Predictions of a model fitted to DFT:

Crystal	Symmetry	System	Functional	Remark	Result
Al2Hf2O7	No. 227	-	ML-r²SCAN+rVV10	-	bulk elastic modulus 251 GPa
a-Si0.5Mg0.5O1.128N0.248	-	-	ML-r2SCAN	a learned potential made the glass	per-atom formation energy -2.56 eV per atom
MgSnO3	No. 62	Al(Mg)	ML-HSE06	further charges may be stable	trap level E_t − E_v (0/+) 4.09 eV
Fr3N(O2)4	No. 121	-	ML-r2SCAN	-	static dielectric constant 7.2
a-Mg0.52Si0.4Ti0.08O0.987N0.329	-	-	ML-r2SCAN	a learned potential made the glass	per-atom formation energy -2.45 eV per atom
GaSb0.8125As0.1875–In0.875Ga0.125P0.75Sb0.25 heterointerface on a (110) InP substrate	-	-	ML-HSE06 with spin–orbit coupling	this method failed a lab check	conduction band offset E_c(In0.875Ga0.125P0.75Sb0.25) − E_c(GaAs0.1875Sb0.8125) -0.39 eV
FeTh2S5	C2/c	(111) surface, from the bulk band edges	ML-HSE06	-	ionization potential (IP) 5.80 eV
amorphous 46.9SnO2–23.5In2O3–29.6HfO2 (mol%)	-	-	ML-r2SCAN	a learned potential made the glass	static relative permittivity 16.3